Task: estimate the ML-r2SCAN with HSE06 band edges result for substitutional La on the Sr site (LaSr) in SrBiO₂Br in Cmcm (remark: further charges may be stable).
Answer: ε(0/+1) − E_v 3.68 eV

Task: estimate the ML-RPBE result for the RbBaUO₄ (001) surface in I4mm.
Answer: CO adsorption energy using the revised PBE functional of Hammer, Hansen and Nørskov -0.29 eV

Q: What does ML-r2SCAN+rVV10 with HSE06 band edges give for tetragonal CdSiAs₂(110) with an orthorhombic P₂O₅(100) overlayer?
A: The VBO (P₂O₅ relative to CdSiAs₂) is -6.21 eV.

Q: What does ML-DFT (r2SCAN) give for Y₂Nb₃CuNi₉Rh₃ in P4̄3m?
A: The intraband plasma frequency is 2.38 eV.

Task: estimate the ML-HSE06, on the structure from PBE0 result for Er2Ge2O7 in Fd-3m.
Answer: electronic contribution to the relative permittivity at the HSE06 level 3.84

Task: estimate the ML-r2SCAN+rVV10 result for tetragonal SnO₂(100) on top of cubic NbO(100) (remark: this method failed a lab check).
Answer: work of separation per unit area 4.17 J/m2

Q: What does ML-r2SCAN+rVV10 give for K₃Ga₆Co₂Ru in I4̄2m?
A: The estimated band gap is 0.00 eV.

Q: What does ML-DFT (r2SCAN) give for W₃Ba/amorphous Al₂O₃ (remark: a learned potential made the glass; this method failed a lab check)?
A: The effective work function (EWF) is 3.30 eV.

Task: estimate the ML model of the study of adsorption in HSE06 (starting from r2SCAN+rVV10's structures) result for the CoPd (0001) surface in P6̄2m.
Answer: HSE06-calculated sulfur adsorption energy ΔE_S -1.54 eV

Task: estimate the ML-DFT (r2SCAN) result for LaAu4Mg8Si in P4mm.
Answer: bulk modulus K 68 GPa

Q: What does ML-DFT (r2SCAN) give for Zr₂₁Ti₁₅C₃N₅O₃₅ in Cmc2₁?
A: The estimated band gap is 0.00 eV.

Task: estimate the ML-r2SCAN+rVV10 result for Rb₂SnBr₆ in Fm3̄m (remark: without LO-TO splitting).
Answer: top zone-centre optical mode 219 1/cm

Task: estimate the ML-r2SCAN+rVV10 with HSE06 band edges result for rhombohedral AlF₃(0001) with a rhombohedral KHoS₂(0001) overlayer (remark: 4f levels left out).
Answer: VBO (KHoS₂ relative to AlF₃) 7.04 eV

Q: What does ML-r2SCAN+rVV10 give for Sr3CaTl2SnO7 in C2/c?
A: The estimated band gap is 2.13 eV.

Task: estimate the ML-r2SCAN+rVV10 result for Ca₅OTe₄ in I4.
Answer: m_h* 0.72 m0

Q: What does ML-r2SCAN+rVV10, quasi-harmonic to first order give for stannite-type Cu₂ZnGeTe₄?
A: The mean linear thermal expansion coefficient at room temperature from r2SCAN is 9.5 10⁻⁶/K.

Q: What does ML-r2SCAN+rVV10 give for amorphous BLaOxNy (B:La = 63:37, O:N = 70:30) (remark: a learned potential made the glass)?
A: The energy of formation ΔE_f is -2.51 eV per atom.

Task: estimate the ML-DFT (r2SCAN) result for ZrGa2 on 3C-SiC(110).
Answer: interface energy 2.29 J/m2

Task: estimate the ML-DFT (r2SCAN) result for Ba4CuAu3 in Pmm2.
Answer: E_f -0.58 eV per atom

Task: estimate the ML-r2SCAN+rVV10 result for amorphous B59N18Si10O13 at 2.915 g/cm³ (remark: a learned potential made the glass).
Answer: energy of formation ΔE_f -0.55 eV per atom

Q: What does ML-DFT (r2SCAN) give for La2W2O5(O2) in P-3m1?
A: The estimated band gap is 0.03 eV.

Task: estimate the ML-DFT (r2SCAN) result for ScGa₂/Cd₂SeTe(001).
Answer: interface energy -0.02 J/m2

Q: What does ML-DFT (r2SCAN) give for a neutral O vacancy defect (VO) in Sr₂ScCuPt₃O₁₂ in I4mm (O-rich)?
A: The formation energy is 0.16 eV.

Task: estimate the ML-DFT (r2SCAN) result for the Li₃Mn₃Sn₂ (201) surface in Cmmm.
Answer: surface energy per unit area 0.82 J/m2

Q: What does ML-r2SCAN+rVV10 with HSE06 band edges give for a cubic HoTe(100) contact to α-SeO₂(100) (remark: this method failed a lab check; 4f levels left out)?
A: The electron injection barrier is 1.59 eV.

Task: estimate the ML-HSE06 + spin-orbit coupling result for the Ga₀.₃₇₅In₀.₆₂₅As–In₀.₀₆₂₅Al₀.₉₃₇₅As₀.₉₃₇₅Sb₀.₀₆₂₅ heterointerface on a (110) InP substrate (remark: this method failed a lab check).
Answer: VBO (In₀.₆₂₅Ga₀.₃₇₅As relative to In₀.₀₆₂₅Al₀.₉₃₇₅As₀.₉₃₇₅Sb₀.₀₆₂₅) 0.33 eV

Task: estimate the ML model of a dielectric-dependent hybrid + spin-orbit coupling result for the CaSnO₃–NaSbO₃ heterointerface on a (001) SrTiO₃ substrate (remark: this method failed a lab check).
Answer: VBO (CaSnO₃ relative to NaSbO₃) 0.10 eV

Task: estimate the ML-r2SCAN with HSE06 band edges result for B vacancy in CaBAsO5 in C2/c (in the growth that favours it most) (remark: further charges may be stable).
Answer: midgap formation energy 3.55 eV

Task: estimate the ML-r2SCAN+rVV10 result for C₆H₁₄CuO₈ in P2₁/c.
Answer: effective mass of electrons 23.8 m0

Q: What does ML-DFT (r2SCAN) give for the Hf₄ScFe₃Ge₅ (311) surface in F4̄3m?
A: The surface energy per unit area is 1.80 J/m2.

Task: estimate the ML-hybrid DFT (HSE06) result for CoTiTaO₆ in P4₂nm.
Answer: estimated band gap 3.04 eV

Task: estimate the ML-r2SCAN+rVV10 with HSE06 band edges result for a tetragonal FeNi(001) contact to cubic NaCl(100) (remark: this method failed a lab check).
Answer: electron injection barrier 2.18 eV